Surrogate-model predictions

baddeleyite-type HfO2, Zr_Hf substitution beside Re at a Hf site by estimated HSE06 (remark: shallow levels aren't counted) => transition level for -1/-2 relative to the VBM 5.06 eV
4H-SiC, 1NN complex of interstitial Cr with a vacancy on the C sublattice by estimated HSE06 (remark: shallow levels aren't counted) => +1/0 ionization level above the VBM 1.56 eV
wurtzite GaN, C_N-Y_Ga complex by estimated HSE06 (remark: shallow levels aren't counted) => thermodynamic +5/+3 level above the valence band 0.03 eV
α-Al2O3, F occupying one O site next to a single Ca atom replacing Al by ML-HSE06 (remark: shallow levels aren't counted) => transition level above valence band (0/-2) 7.73 eV
Si, complex formed by the vanadium interstitial and a boron substitutional by ML-estimated HSE (remark: shallow levels aren't counted) => (0/1+) donor level above the valence band 0.83 eV
monoclinic ZrO2, Al replacing a Zr atom next to interstitial N by surrogate HSE06 (remark: shallow levels aren't counted) => ε(-2/-3) − E_V 3.94 eV
β-Ga2O3, 1NN complex of the Mo_Ga substitutional defect with substitutional Zn on the Ga site by ML-HSE06 (remark: shallow levels aren't counted) => +2/+1 level, VBM-referenced 1.75 eV
wurtzite AlN, first-neighbour pair formed by one Ni atom in an interstitial position and one Al atom in an interstitial position by ML-predicted HSE06 (remark: shallow levels aren't counted) => location of ε(+1/0) above the valence band edge 4.71 eV